* amorphous Er0.5Ho0.5O0.91N0.39 on monolayer MoSe2: ML-r2SCAN with hybrid band edges (remark: a learned potential made the glass; this method failed a lab check; 4f levels left out) conduction band offset of the insulator with respect to the semiconductor 2.4 eV
* amorphous Sr0.6La0.4O0.73N0.31 on InGaAs2: ML-r2SCAN with hybrid band edges (remark: a learned potential made the glass; this method failed a lab check) conduction band offset of the insulator with respect to the semiconductor 1.3 eV
* ML MoS2 channel with an amorphous Ca0.5P0.5O1.5N0.17 dielectric: ML-r2SCAN with hybrid band edges (remark: a learned potential made the glass; this method failed a lab check) conduction band offset of the insulator with respect to the semiconductor 3.6 eV
* amorphous Ti0.7Hf0.3O2 on monolayer WSe2: ML-r2SCAN with hybrid band edges (remark: a learned potential made the glass; this method failed a lab check) conduction band offset of the insulator with respect to the semiconductor 0.0 eV
* amorphous Ta0.9Sc0.1O2.4 on monolayer MoS2: ML-r2SCAN with hybrid band edges (remark: a learned potential made the glass; this method failed a lab check) conduction band offset of the insulator with respect to the semiconductor 1.2 eV
* InGaP2 channel with an amorphous Y0.5Zn0.5O0.76N0.33 dielectric: ML-r2SCAN with hybrid band edges (remark: a learned potential made the glass; this method failed a lab check) conduction band offset of the insulator with respect to the semiconductor 0.5 eV
* InP channel with an amorphous Si0.6Hf0.4O2 dielectric: ML-r2SCAN with hybrid band edges (remark: a learned potential made the glass; this method failed a lab check) conduction band offset of the insulator with respect to the semiconductor 3.7 eV
* GaN channel with an amorphous BSmO3 dielectric: ML-r2SCAN with hybrid band edges (remark: a learned potential made the glass; this method failed a lab check; 4f levels left out) conduction band offset of the insulator with respect to the semiconductor 2.6 eV